Machine-learning estimates, not calculations

With ML-predicted HSE06, we obtain for interstitial Ni diffusion in Al2O3 in C2/m (θ-phase, charge +1) a rate-limiting migration barrier of 0.15 eV.
With estimated HSE06, we obtain for substitutional Ca on the In sublattice paired with a N interstitial in bixbyite In2O3 a binding energy for Ca_In(-1) + N_i(+2) → Ca_In–N_i(+1) of 1.41 eV.
Calculations on Y at a site normally held by Hf as a nearest neighbour of Br on the O sublattice in baddeleyite-type HfO2 with ML-predicted HSE06 yield a pair binding energy for a Fermi level at mid-gap of 0.49 eV.
With estimated HSE06, we obtain for C on Zr's site next to Se on O's site in monoclinic ZrO2 a binding energy (positive if they attract) (C_Zr(0) + Se_O(+4) → C_Zr–Se_O(+4)) of 2.99 eV.
Calculations on a single Ti atom replacing Zn paired with the Ni interstitial at nearest-neighbour distance in wurtzite ZnO with ML-estimated HSE06 (remark: shallow levels aren't counted) yield a +1/0 level, VBM-referenced of 2.41 eV.
Calculations on Si(i) carrying total charge +4 in LaAlO3 (rhombohedral) with estimated r2SCAN yield an activation energy for migration of 2.29 eV.
Calculations on O at a site normally held by C in the first coordination shell of interstitial Mn in 4H-SiC with ML-predicted HSE06 (remark: shallow levels aren't counted) yield an energy of the +2/+1 transition below the conduction band bottom of 2.03 eV.
Calculations on F on O's site next to interstitial Cu in alpha-quartz GeO2 in P3121 with surrogate HSE06 yield a binding energy for all-neutral constituents of 3.23 eV.
With estimated HSE06, we obtain for Si on C's site next to interstitial Cl in diamond (remark: shallow levels aren't counted) a thermodynamic +1/0 level above the valence band of 2.98 eV.
With ML-r2SCAN, we obtain for interstitial Nb diffusion in Si3N4 in P63/m (β-phase, charge +2) an activation energy for migration of 1.24 eV.
Calculations on Sn_N + V_N complex in rock-salt TiN with ML-estimated r2SCAN yield an activation energy for migration of 4.01 eV.
Calculations on the Mo_Si-Pd_Si complex in silicon with ML-HSE06 yield an energy lowering upon pairing, Mo_Si(0) + Pd_Si(-1) → Mo_Si–Pd_Si(-1) of 1.12 eV.
Calculations on Cr migration by the interstitial mechanism in YF3 in Pnma (orthorhombic, charge +1) with ML-r2SCAN yield a rate-limiting migration barrier of 1.29 eV.
Calculations on a F_i interstitial beside sulfur on the oxygen site in MgO in Fm-3m with surrogate HSE06 yield a binding energy associated with S_O(0) + F_i(+1) → S_O–F_i(+1) of 2.19 eV.
Calculations on Cl_As–V_As pair, q = -1 in GaAs in F-43m (zinc-blende) with ML-predicted HSE06 yield a migration energy of 2.8 eV.
Calculations on substitutional nitrogen on the oxygen sublattice next to a beryllium atom at an interstitial site in beta-Ga2O3 in C2/m with ML-estimated HSE06 yield a Fermi-level-dependent binding energy at mid-gap of 1.25 eV.